Machine-learning estimates for materials that may not exist (not calculations)

Calculations on monoclinic PbS₃ [No. 11] with ML-r2SCAN + spin-orbit coupling yield a r2SCAN gap with the coupling of 0.26 eV.
With ML-DFT-r2SCAN, we obtain for tetragonal Sn₂RhCuN [No. 123] a wavelength (dip in reflectance) of 498 nm.
With ML-HSE06 + spin-orbit coupling, we obtain for InAs/AlP0.3125Sb0.6875 on InP(001) a predicted second layer's gap of 1.31 eV.
Calculations on rhombohedral ZnScS₂ [No. 166] with ML-DFT-r2SCAN yield a reflectance (dip in reflectance) of 13.1 %.
Calculations on tetragonal Zr₄RhSi [No. 124] with ML-DFT-r2SCAN yield an elastic constant (C11) of 187 GPa.
With ML-r2SCAN with HSE06 band edges, we obtain for O-site N (N_O) in monoclinic Ba₂ZnO₃ [No. 15] (defect formation energy minimized over growth conditions) (remark: further charges may be stable) a formation energy with Fermi level at valence band top (charge -1) of 4.28 eV.
With ML-DFT-r2SCAN, we obtain for monoclinic Mn₃FeNi₆ [No. 6] a mean field temperature of 939 K.
Calculations on PrIBr2 [P63/mmc] (at 300 K) with ML-r2SCAN+rVV10 yield a lattice thermal diffusivity of 1.55 mm²/s.
With ML-DFT-r2SCAN, we obtain for tetragonal MoAlGe₂ [No. 123] an interband ε2 (2 eV) of 16.9.
Calculations on tetragonal MgNi₂P₂ [No. 139] with ML-DFT-r2SCAN yield a log moment slope with log volume of 3.23.
Calculations on rhombohedral NaTlHg₂Br₆ [No. 148] with ML-r2SCAN+rVV10 yield a hole mass (in the ab plane) of 1.57 m_e.
With ML-r2SCAN+U shifted to the HSE06 gap, we obtain for monoclinic CsTa₃V₂Cu₂O₁₃ [No. 7] a refractive index at long wavelengths of 2.10.
With ML-r2SCAN+rVV10, we obtain for La(111) on a Pd₂Si(0001) substrate a spacing of 2.08 Å.
With ML-r2SCAN+rVV10 and r2SCAN, we obtain for cubic Ac₃BiS₃ [No. 198] a largest thickness coupling k2 of 0.72 %.
With ML-DFT-r2SCAN, we obtain for TmAg2Y [Fm-3m] a mean sound speed of 2.09 km/s.
Calculations on MgTh4N6 [Cmcm] with ML-r2SCAN shifted to the HSE06 gap yield a refractive index at 589 nm of 2.90.
Calculations on trigonal Ba₃SrNb₄As₄O₂₄ [No. 143] with ML-r2SCAN shifted to the HSE06 gap yield an efficiency of an ideal solar cell 0.5 μm thick by direct absorption of 0.0 %.
Calculations on cubic Cd₄Ga₆O₁₂S [No. 217] with ML-DFT-r2SCAN yield an electron Frohlich coupling of 1.45.
Calculations on triclinic Al₃CrGePtAu₃Se₁₀ [No. 2] with ML-r2SCAN+rVV10 yield a lead of parallel spins over the best other order of -5 meV per magnetic atom.
With ML-r2SCAN+U and HSE06, we obtain for FeTeMoPdO8 [Imm2] a strongest infrared line's intensity of 2056 km/mol.
With ML-DFT-r2SCAN, we obtain for orthorhombic GeReO₄ [No. 65] a largest atomic moment of 1.20 μB.
With ML-DFT-r2SCAN, we obtain for tetragonal Hf₂CuAl₃ [No. 99] a lowest plasmon of 16.6 eV.
With ML-DFT-r2SCAN, we obtain for hexagonal CaHf₁₄In₂₈GaCo₇Au₈ [No. 187] a resistivity times mean free path along best axis of 22.9 ×10⁻¹⁶ Ω m².
With ML-DFT-r2SCAN, we obtain for tetragonal CuAuZrAlTe₄ [No. 82] a volume of 29.1 Å³ per atom.